# Machine-learning estimates for real and hypothetical materials (not first-principles results)

ML-r2SCAN predicts that hexagonal InRh3Cu2 (P6/mmm) has a minimum Drude plasma frequency over polarization directions of 3.5 eV.
ML-r2SCAN predicts that orthorhombic Pd2BaZn5 (Cmcm) has a minimum Drude plasma frequency over polarization directions of 3.3 eV.
ML-r2SCAN predicts that SiCa3Cu (P21/m) has a minimum Drude plasma frequency over polarization directions of 1.6 eV.
ML-r2SCAN gives tetragonal YPt2Al4Ge (P4/nmm) a minimum Drude plasma frequency over polarization directions of 3.5 eV.